compound & theory & remark & result \\
\hline
SnTe(110) [Fm$\bar{3}$m] with a MgF$_2$(100) [P4$_2$/mnm] overlayer & ML-r2SCAN+rVV10 with HSE06 band edges & - & valence band offset E$_v$(MgF$_2$) − E$_v$(SnTe) -6.95 eV \\
GaAs/AlP$_{0.4375}$As$_{0.5625}$, (110) orientation, at the in-plane lattice constant of GaP & ML-HSE06 + SOC & this method failed a lab check & conduction band offset E$_c$(AlAs$_{0.5625}$P$_{0.4375}$) − E$_c$(GaAs) -0.39 eV \\